Surrogate-model predictions

According to ML-estimated HSE06, Na at a site normally held by Ga as a nearest neighbour of Ta on the Ga sublattice in wurtzite GaN has a binding energy (positive if they attract) (Na_Ga(-2) + Ta_Ga(+2) → Na_Ga–Ta_Ga(0)) of 2.08 eV.
At the ML-HSE06 level, the Sr_Zn substitutional defect next to Cu on the Zn sublattice in wurtzite ZnO (remark: shallow levels aren't counted) shows a thermodynamic charge transition level (+1/0) from the valence band of 0.23 eV.
According to ML-predicted HSE06 hybrid DFT, substitutional vanadium paired with a Cu interstitial defect in Si has an Eb (neutral pair from neutral constituents, energy cost of separating the pair) of 1.01 eV.
According to ML-predicted HSE06, the As_Si-Te_C complex in 4H-SiC has a binding energy (positive if they attract) (As_Si(+1) + Te_C(0) → As_Si–Te_C(+1)) of 0.44 eV.